Throughout this document, values are a machine-learned model's estimates of what the named functional would produce, not calculations or measurements. Some random noise has been added.

Evaluating the neutral complex binding energy for the nearest-neighbour configuration of the W interstitial and the Fe_Ge substitutional defect in SiGe, ordered as zinc blende (the real alloy is random) with surrogate HSE06 gives 2.2 eV.
For the neutral-state binding energy for the first-neighbour pair formed by Cr at an interstitial site and substitutional Zn on the Si site in silicon, the surrogate HSE06 value is 2.0 eV.
With the surrogate HSE06 functional, the complex binding energy (sum of the two neutral formation energies minus that of the neutral pair) for germanium containing La at a site normally held by Ge and an extra Ni atom between lattice sites as nearest neighbours works out to 1.71 eV.
Next is Ge (Fd-3m) containing the Zn_i defect and N at an interstitial site as nearest neighbours, where surrogate HSE06 puts the binding energy (drop in energy from two distant neutral defects to one neutral pair) at 1.99 eV.
For Ge (Fd-3m) containing one Li atom in an interstitial position attached to a dopant-vacancy complex of composition Se2V, surrogate HSE06 gives the interstitial trapping energy (energy before capture minus energy after, neutral charge states throughout) as about 1.90 eV.
In surrogate HSE06, the sequential binding energy (energy with which the preformed neutral cluster holds one further neutral interstitial) associated with a single Al interstitial bound to a vacant site bordered by four Al in substitutional positions in Si (Fd-3m) is about 2.14 eV.
Estimated interstitial-to-cluster binding energy for an extra Co atom between lattice sites added to the vacancy-dopant cluster As4V in Si (remark: all defects neutral) (surrogate HSE06): about 2.2 eV.
Surrogate HSE06 puts the neutral-interstitial binding energy for interstitial Cu bound to a dopant-vacancy complex of composition B4V in Ge (Fd-3m) at about 2.3 eV.
